Please note that all values here are machine-learned estimates of the indicated method's results, not actual calculations or measurements. Some random noise has been added.

For the bulk-to-interface transfer energy (dopant energy at the best interface site minus that in the semiconductor) for the Sr/Ge (001) heterointerface hosting substitutional In (remark: an idealized interface), the ML-r2SCAN meta-GGA value is about -1.1 eV.
[ML-r2SCAN meta-GGA] The dopant segregation energy (best interface site relative to the semiconductor interior, negative if the interface is preferred) for a substitutional Bi atom at the buried interface of TaIr3 (relaxed from COD 1538001)-covered Si (110) (remark: an idealized interface) is about -1.2 eV.
The ML-r2SCAN meta-GGA best-site segregation energy (interface minus semiconductor interior) for an extra H atom between lattice sites placed at the PtPb4-on-Ge (111) interface (remark: an idealized interface) is -1.3 eV.
We consider the Pt_i defect at the buried interface of Zn-covered Si (001) (remark: an idealized interface), for which the ML-r2SCAN meta-GGA interfacial dopant segregation energy is -2.4 eV.
In the ML-r2SCAN meta-GGA description of the Zn_i defect located at the Si (001)/V3Ge boundary (remark: an idealized interface), the segregation energy (dopant energy at the best interface site minus that inside the semiconductor) is about -1.00 eV.
For the C_i defect at the plane of contact between a-SnO2 and Si (001) (remark: an idealized interface; a learned potential made the glass), ML-r2SCAN meta-GGA gives the dopant segregation energy (positive if the dopant prefers the semiconductor interior to every interface site) as -1.7 eV.
